Surrogate-model predictions for possibly hypothetical materials (not first-principles results).

Cs2InSi3S8 in C2/c was studied in ML-r2SCAN+rVV10 (remark: without LO-TO splitting), where its highest optical phonon frequency at Γ equals 624 cm-1. Within ML-r2SCAN+rVV10, Ce₂TeS₃ in C2/m (remark: without LO-TO splitting) is found to have a highest optical phonon frequency at Γ of 271 cm-1. Sr₂AcTaO₆ in I222 was studied in ML-r2SCAN+rVV10 (remark: without LO-TO splitting), where its highest optical phonon frequency at Γ equals 765 cm-1. CaNi₂P₄ in Fddd was studied in ML-r2SCAN (remark: without LO-TO splitting), where its highest optical phonon frequency at Γ equals 460 cm-1. Within ML-r2SCAN, PdO₂ in Fd3̄m (remark: without LO-TO splitting) is found to have a highest optical phonon frequency at Γ of 613 cm-1. Within ML-r2SCAN+U, GaFeO3 in R3c (remark: without LO-TO splitting) is found to have a highest optical phonon frequency at Γ of 696 cm-1. Within ML-r2SCAN+rVV10, GaSb7S16 in I-43m (remark: without LO-TO splitting) is found to have a highest optical phonon frequency at Γ of 378 cm-1. SbPO₄ in I4₁/amd was studied in ML-r2SCAN (remark: without LO-TO splitting), where its highest optical phonon frequency at Γ equals 1125 cm-1. Within ML-r2SCAN+U, GdNi₂O₄ in C2/c (remark: without LO-TO splitting) is found to have a highest optical phonon frequency at Γ of 636 cm-1. Within ML-r2SCAN, Li₃Ag₂₁Se₈F₈ in Pca2₁ (remark: without LO-TO splitting) is found to have a highest optical phonon frequency at Γ of 393 cm-1. LaAsS3 in Pna21 was studied in ML-r2SCAN+rVV10 (remark: without LO-TO splitting), where its highest optical phonon frequency at Γ equals 364 cm-1. Ir₂Na₂O₅ in Pna2₁ was studied in ML-r2SCAN (remark: without LO-TO splitting), where its highest optical phonon frequency at Γ equals 704 cm-1. KHgBr3 in Pm-3m was studied in ML-r2SCAN (remark: without LO-TO splitting), where its highest optical phonon frequency at Γ equals 167 cm-1. Y₄Lu₂Hf₃S₅O₁₀ in C2/c was studied in ML-r2SCAN+rVV10 (remark: without LO-TO splitting), where its highest optical phonon frequency at Γ equals 735 cm-1. Ni2V4MoO15 in P-1 was studied in ML-r2SCAN+U (remark: without LO-TO splitting), where its highest optical phonon frequency at Γ equals 1004 cm-1. La₂NbO₅ in I4/m was studied in ML-r2SCAN (remark: without LO-TO splitting), where its highest optical phonon frequency at Γ equals 768 cm-1. PmCuOSe in P4/nmm was studied in ML-r2SCAN (remark: without LO-TO splitting), where its highest optical phonon frequency at Γ equals 492 cm-1. Rb₂CaCdCl₆ in Fm3̄m was studied in ML-PBE0 (remark: without LO-TO splitting), where its highest optical phonon frequency at Γ equals 318 cm-1. BaSrLa₄Co₂S₁₀ in P2/c was studied in ML-r2SCAN+U (remark: without LO-TO splitting), where its highest optical phonon frequency at Γ equals 360 cm-1. Within ML-r2SCAN, CaSn₂N₂ in R3̄m (remark: without LO-TO splitting) is found to have a highest optical phonon frequency at Γ of 540 cm-1. Sn2P2S6 in C222 was studied in ML-r2SCAN+rVV10 (remark: without LO-TO splitting), where its highest optical phonon frequency at Γ equals 585 cm-1. Within ML-r2SCAN, In2B4O9 in P21 (remark: without LO-TO splitting) is found to have a highest optical phonon frequency at Γ of 1410 cm-1. Ca₂SnPb₃O₁₀ in Cc was studied in ML-r2SCAN (remark: without LO-TO splitting), where its highest optical phonon frequency at Γ equals 645 cm-1. Cd₈Sn₄Ge₄AsP₁₅ in P1 was studied in ML-r2SCAN (remark: without LO-TO splitting), where its highest optical phonon frequency at Γ equals 369 cm-1.